These calculated values have been blurred a little, so none is exact

- alpha-quartz silicon(IV) oxide, aluminum-on-silicon substitution: approximate DFT-HSE06 (0/-) acceptor level above the valence band 0.69 eV
- 4H-SiC in P63mc, O on C's site next to a vacancy of Si: approximate DFT-HSE06 (0/-) acceptor level above the valence band 1.48 eV
- monoclinic hafnium(IV) oxide in P2₁/c, hydrogen at an interstitial site neighboring a calcium-on-hafnium substitution: approximate DFT-HSE06 (remark: the host may rearrange around Ca_Hf–H_i(+1)) (+/-) transition level above the valence band 0.93 eV
- monoclinic zirconium(IV) oxide, vacant oxygen site neighboring a chlorine-on-oxygen substitution: approximate DFT-HSE06 (-/2-) double acceptor level above the valence band 5.25 eV
- monoclinic gallium sesquioxide, silicon-on-gallium substitution neighboring an iron-on-gallium substitution: approximate DFT-HSE06 (+/0) donor level above the valence band 3.92 eV
- AlN (aluminium nitride), yttrium-on-aluminum substitution neighboring a boron-on-aluminum substitution: approximate DFT-HSE06 (0/-) acceptor level above the valence band 5.71 eV